These calculated values have been blurred a little, so none is exact.

Approximate r²SCAN predicts the unrelaxed W_sep for amorphous ZrO₂ with a crystalline HfZrN₂ overlayer, with 7 O/nm² at the interface (remark: a learned potential made the glass) to be 4.86 J m-2.
According to approximate r²SCAN, the E(Si site, bulk Si₀.₅Ge₀.₅) − E(main interface site) for the Si₀.₅Ge₀.₅/Si(001) interface containing Cu interstitials (1.69×10¹⁴ atoms/cm²) (remark: another sort of site lies lower; the alloy is an ordered stand-in) equals -0.04 eV.
Approximate r²SCAN | Cd in place of Ga or In at the interface of In0.25Ga0.75N on GaN(0001) (2.85×10¹⁴ per cm²) (remark: a nearly equal site gives another shift) | energy of segregation to the interface from within In₀.₂₅Ga₀.₇₅N | about 0.1 eV
If you need the conduction-band offset (Cu₃VS₄ minus K₃OI) for Cu₃VS₄(100) (P4̄3m)/K₃OI(100) (Pm3̄m), approximate r2SCAN+rVV10 with HSE06 band edges gives about -1.1 eV.
For the valence-band offset (LaAl₀.₇₅Sc₀.₂₅O₃ minus PbZr₀.₂₅Ge₀.₇₅O₃) for the LaAl₀.₇₅Sc₀.₂₅O₃/PbZr₀.₂₅Ge₀.₇₅O₃ interface (substrate: LaAl₀.₇₅Sc₀.₂₅O₃(001)), the approximate dielectric-dependent hybrid+SOC value is -1.16 eV.
The value we adopt for the approximate HSE06 E_b for (Y(Hf)–V(O)) (q = +1) formed from Y(Hf) (q = -1) + V(O) (q = +2) (> 0 is attractive) of Y on Hf's site next to a vacancy of O in HfO2 (Pca21) is 0.70 eV.
Based on approximate HSE06 (VASP, unrelaxed, k points: 2), the dopant segregation energy referenced to the bulk for arsenic replacing silicon at site 2 (surrounded by 2 Mo and 3 Si) in atomic plane 1 of sample 1 of an amorphous Mo₀.₃₃Si₀.₆₇ contact on silicon is estimated at about -0.29 eV.
[approximate r²SCAN] The segregation energy normalised per defect for a Σ5(210) grain boundary in Cu with its tight atom taken out, in a 2-fold cell is -1.0 eV.
System: Ga- or In-site Al at the In₀.₂₅Ga₀.₇₅N-on-GaN(0001) interface (2.85×10¹⁴ atoms/cm²); functional: approximate HSE06; change in the band discontinuities ΔE_v and ΔE_c (In₀.₂₅Ga₀.₇₅N minus GaN): 0.04 eV.
We consider a pair made of a C substitutional on O and a Ga substitutional on Si in low quartz (SiO₂) (remark: C_O–Ga_Si(+1) has rearranged away from the named sites; C_O–Ga_Si can rearrange into a lower defect), for which the approximate r²SCAN charge-state transition level (0/+1) referenced to the VBM is 3.02 eV.
According to approximate r2SCAN+rVV10 with HSE06 band edges, the valence-band offset (YOF minus BaAl₂O₄) for YOF(0001) (R3̄m)/BaAl₂O₄(0001) (P6₃22) equals -0.5 eV.
The approximate r2SCAN+rVV10 with HSE06 band edges result for the valence-band offset (GaSe minus ZrSe₂) of a ZrSe₂/GaSe van der Waals heterostructure (remark: this method failed a lab check: barrier for holes) is about -0.26 eV.
The value we adopt for the approximate r2SCAN (VASP, relaxed, spin orbit: False) dopant segregation energy referenced to the bulk of a-Ti₀.₅₀Si₀.₅₀/Si interface model 15 with In_Si in plane 2 (site 1, 4 Si in the first shell) is -0.77 eV.
Estimated migration barrier for 3D diffusion for Hf hopping between interstitial positions in diamond-cubic C (+1 charge state, unpaired electrons: 1) (remark: In r2SCAN a form with the displaced host atom further from the guest, or the host further rearranged, lies up to 1.2 eV below the lowest compact form) (approximate HSE06): 2.86 eV.
The approximate r²SCAN data give the E_m (3D, upper bound) for diffusion of the Ta(Sn)-V(Sn) complex in rutile SnO₂ (-3 charge state) as about 4.6 eV.
